Surrogate-model predictions

[estimated HSE06] rutile SnO2 [P42/mnm], As_O-W_Sn pair (remark: shallow levels aren't counted): transition level above valence band (+5/+3) = 0.77 eV
[ML-predicted HSE06] monoclinic HfO2 [P21/c], cadmium atom occupying a hafnium site paired with substitutional silicon on the hafnium sublattice (remark: shallow levels aren't counted): ε(-1/-2) referenced to the valence band edge = 1.39 eV
[ML-estimated HSE06] β-Ga2O3, interstitial C with a single As atom replacing Ga as its nearest neighbour (remark: shallow levels aren't counted): thermodynamic +2/+1 level above the valence band = 2.47 eV
[estimated HSE06] monoclinic ZrO2 [P21/c], F on O's site next to interstitial Fe (remark: shallow levels aren't counted): (+1/0) level measured from the valence band maximum = 4.79 eV
[ML-predicted HSE06] α-quartz SiO2, substitutional P on the Si site paired with the Cu interstitial at nearest-neighbour distance (remark: shallow levels aren't counted): 0/-2 charge-state transition energy above the VBM = 7.15 eV
[ML-estimated HSE06] α-Al2O3, Co_i interstitial beside titanium substituting for aluminum (remark: shallow levels aren't counted): transition level above valence band (+4/+3) = 0.54 eV
[ML-estimated HSE06] 4H-SiC [P63mc], V_C-K_i complex (remark: shallow levels aren't counted): +2/+1 charge-state transition energy above the VBM = 1.14 eV
[estimated HSE06] Ge-I, complex of Pt substituting for Ge and a Ni interstitial (remark: shallow levels aren't counted): ε(0/-1) above the valence band maximum = 0.41 eV
[estimated HSE06] hexagonal BN, B on N's site next to interstitial F (remark: shallow levels aren't counted): +3/+2 level relative to the VBM = 0.16 eV
[ML-predicted HSE06] bixbyite In2O3 [Ia-3], S_O substitutional defect immediately neighbouring Ag substituting for In (remark: shallow levels aren't counted): transition level for +5/+4 relative to the VBM = 0.65 eV
[surrogate HSE06] 2H-WS2 [P63/mmc], complex of Be on the W sublattice and the Na-on-W substitution at nearest-neighbour separation (remark: shallow levels aren't counted): ε(0/-1) above the valence band maximum = 0.06 eV
[ML-estimated HSE06] rhombohedral LaAlO3, interstitial H next to interstitial Ni (remark: shallow levels aren't counted): ε(+3/+2) above the valence band maximum = 2.16 eV
[estimated HSE06] HfZrO4 [Pc], Zn replacing a Zr atom beside Cu in place of one Hf atom, an ordered alloy (remark: shallow levels aren't counted): ε(+2/+1) referenced to the valence band edge = 0.32 eV
[estimated HSE06] β-Si3N4, Sc on Si's site next to Ti on Si's site (remark: shallow levels aren't counted): 0/-1 charge-state transition energy above the VBM = 0.6 eV
[surrogate HSE06] 2H-WSe2, 1NN complex of the O_i defect with C on the Se sublattice (remark: shallow levels aren't counted): ε(-1/-2) referenced to the valence band edge = 1.25 eV
[ML-HSE06] zinc-blende ZnS [F-43m], Ti on the Zn sublattice with a single Si atom replacing Zn as its nearest neighbour (remark: shallow levels aren't counted): thermodynamic charge transition level (+3/+2) from the valence band = 1.17 eV
[ML-HSE06] silicon, nearest-neighbour configuration of Ag on the Si sublattice and Zn substituting for Si (remark: shallow levels aren't counted): location of ε(0/-1) above the valence band edge = 0.42 eV
[ML-HSE06] wurtzite GaN [P63mc], Mg on Ga's site next to Na on Ga's site (remark: shallow levels aren't counted): position of the -2/-3 level above the VBM = 1.9 eV
[ML-estimated HSE06] C [Fd-3m], nearest-neighbour pair of one Au atom in place of a host C atom and In substituting for C (remark: shallow levels aren't counted): transition level for +2/+1 relative to the VBM = 0.23 eV
[ML-HSE06] sinoite (disilicon dinitride oxide), complex of a substitutional zinc impurity at the silicon site and a vanadium interstitial (remark: shallow levels aren't counted): transition level above valence band (0/-1) = 3.3 eV
[ML-estimated HSE06] wurtzite AlN, Nb_Al-Nb_Al pair (remark: shallow levels aren't counted): transition level above valence band (+4/+3) = 1.87 eV
[ML-predicted HSE06] hexagonal La2O3 [P-3m1], manganese atom at an interstitial site beside boron in place of one lanthanum atom (remark: shallow levels aren't counted): thermodynamic charge transition level (-1/-3) from the valence band = 4.71 eV
[surrogate HSE06] zircon, ZrSiO4, La on the Zr sublattice paired with the C_i defect at nearest-neighbour distance (remark: shallow levels aren't counted): energy of the +1/0 transition above the valence band top = 3.12 eV
[surrogate HSE06] SiGe, ordered as zinc blende (the real alloy is random), magnesium substituting for silicon beside boron in place of one germanium atom (remark: shallow levels aren't counted): 0/-1 ionization level above the VBM = 0.09 eV